None of the values below was calculated or measured; each is a machine-learned estimate of what the named method would yield. Some random noise has been added.

In the case of a single Pd atom replacing N and the Ge_N substitutional defect in adjacent positions in the Si2N2O (Cmc21) lattice, the binding energy (neutral pair relative to its separate neutral parts, positive if bound) from estimated HSE06 is 1.2 eV.
In the estimated HSE06 description of the nearest-neighbour pair of H substituting for N and an interstitial Ag atom in AlN (remark: all defects neutral), the defect-pair binding energy is 4.52 eV.
Q: What is the estimated HSE06 defect-pair binding energy for N at an interstitial site as a nearest neighbour of a single Ba atom replacing Si in SiGe, ordered as zinc blende (the real alloy is random) (remark: all defects neutral)? A: 1.55 eV.
Estimated HSE06 | monoclinic ZrO2 containing interstitial Ag and the Bi-on-O substitution as nearest neighbours | defect binding energy (pair and separate parts all uncharged, positive means bound) | 2.8 eV
The estimated r2SCAN prediction for the bulk-to-interface transfer energy (dopant energy at the best interface site minus that in the semiconductor) of Te on a host lattice site at the interface between Ni3Ge and Si(110) (remark: an idealized interface) is -1.3 eV.
Entry for a pair of adjacent defects in silicon comprising interstitial Co and an interstitial Zr atom: estimated HSE06 pair binding strength (energy by which the neutral pair lies below its separate neutral constituents) = 1.6 eV.
We consider interstitial C with the Mn interstitial as its nearest neighbour in anatase TiO2, for which the estimated HSE06 association energy (energy released on pairing, with all species neutral) is 2.7 eV.
Estimated HSE06 predicts the neutral-pair binding energy for a pair of adjacent defects in tetragonal SrTiO3 comprising a vacancy on the Ti sublattice and a single W atom replacing Ti to be 2.8 eV.
When Cr(110) deposited over Cr impurities at 2.6e14 cm⁻² on tungsten carbide-type TaN(10-10) (remark: this method has passed no lab check, and failed one on pairs that react) is treated with estimated r2SCAN+rVV10, the relaxed separation work is 3.1 J/m².
The estimated HSE06 number for the pair binding strength (energy by which the neutral pair lies below its separate neutral constituents) of one Nb atom in an interstitial position as a nearest neighbour of Cl substituting for Si in Si is 1.9 eV.
The estimated r2SCAN+rVV10 value of the interfacial work of separation for an interface holding F at an areal density of 8.5 nm^-2 between Nb(110) and FeB-type HfSi(210) (remark: this method has passed no lab check, and failed one on pairs that react) is 1.3 J/m2.
For the vacancy-centred Ga3V cluster in Si, we find the estimated HSE06 total binding energy (energy released on assembling the neutral cluster from isolated neutral defects) to be about 4.20 eV.
For the segregation energy (best interface site versus semiconductor bulk, negative values favour pile-up) of one Ru atom in an interstitial position at the junction of Gd and SiGe(110) (remark: an idealized interface), estimated r2SCAN yields -4.81 eV.
For a system consisting of a single Y atom replacing Si and an extra Na atom between lattice sites in adjacent positions in the silicon lattice (remark: all defects neutral), the estimated HSE06 pair binding energy is about 2.3 eV.
If estimated HSE06 is used for a complex of a substitutional Au atom and substitutional O on the C site at nearest-neighbour separation in diamond, the resulting binding energy (drop in energy from two distant neutral defects to one neutral pair) is 5.9 eV.
